Predictions of a model fitted to DFT for possibly hypothetical materials (not first-principles results).

Calculations on F on O's site in LaAlO3 [R-3c] with ML-HSE (remark: further charges may be stable) yield a transition level below conduction band (0/-1) of 0.01 eV. Calculations on F incorporated on the S sublattice in BTaS4 [No. 23] with ML-r2SCAN+rVV10 with HSE06 band edges (remark: further charges may be stable) yield a transition level below conduction band (0/-1) of 0.12 eV. With ML-r2SCAN with HSE06 band edges, we obtain for Nb incorporated on the Hf sublattice in Hf3SiO8 [No. 121] (remark: further charges may be stable) a transition level below conduction band (0/-1) of 1.87 eV. With ML-HSE, we obtain for a Se interstitial in LaY3Ag4Te2Se6 [No. 123] (remark: further charges may be stable) a transition level below conduction band (0/-1) of 0.50 eV. With ML-r2SCAN+rVV10 with HSE06 band edges, we obtain for Sn incorporated on the Sb sublattice in AlSb [No. 186] (remark: further charges may be stable) a transition level below conduction band (0/-1) of 1.54 eV. With ML-r2SCAN with HSE06 band edges, we obtain for Si incorporated on the Al sublattice in AlF3 [No. 63] (remark: further charges may be stable) a transition level below conduction band (0/-1) of 1.73 eV. With ML-r2SCAN with HSE06 band edges, we obtain for C on N's site in Y3ONS2 [C2/m] (remark: further charges may be stable) a transition level below conduction band (0/-1) of 1.36 eV. Calculations on a Sr vacancy in Sr5TeSe4 [No. 119] with ML-HSE (remark: further charges may be stable) yield a transition level below conduction band (0/-1) of 2.16 eV.